Surrogate-model predictions

| Formula | Case | Theory | Binding energy for (Ti<sub>Hf</sub>-W<sub>Hf</sub>)′ from Ti<sub>Hf</sub>′ + W<sub>Hf</sub><sup>×</sup> (> 0 is attractive) [eV] |
|---|---|---|---|
| ferroelectric orthorhombic hafnium dioxide | Ti substituting for Hf next to W substituting for Hf | ML-predicted HSE06 | 0.08 |